Ca3O6RhY (Pmn2_1)
functional: ML-r2SCAN
formation energy: -2.8 eV per atom

Y3BiSeClO4 (P-1)
functional: ML-r2SCAN
formation energy: -3.0 eV per atom